According to ML-r2SCAN, amorphous Zn44Sn37Ti14Ga5 oxide (remark: a learned potential made the glass) has a static dielectric constant of 16.
According to ML-r2SCAN, Ta$_2$VPb$_3$S$_6$ (No. 194) has a bulk modulus of 71 GPa.
At the ML-r2SCAN level, Ba(SeCN)$_2$ (No. 15) shows a shear modulus of 8 GPa.
According to ML-r2SCAN, amorphous Ni79Hf21 oxide (remark: a learned potential made the glass) has a static dielectric constant of 14.
According to ML-r2SCAN, Ir3Ni on amorphous ZrO2 with 7 O/nm² between them (remark: a learned potential made the glass) has a unrelaxed work of separation of 2.0 J/m².
At the ML-r2SCAN with HSE06 band edges level, a S$_{\mathrm{O}}$ center in MgWO$_4$·H$_2$O (No. 62) (remark: further charges may be stable) shows a transition level above valence band (+1/0) of 1.7 eV.
At the ML-r2SCAN with HSE06 band edges level, Cl on O's site in NaErO2 (C2/c) (remark: further charges may be stable; 4f levels left out) shows a transition level above valence band (+1/0) of 5.6 eV.
At the ML-r2SCAN level, La$_7$NdBi$_7$IO$_{32}$ (No. 1) (300 K) shows an isotopically pure lattice thermal conductivity of 2.8 W/(m K).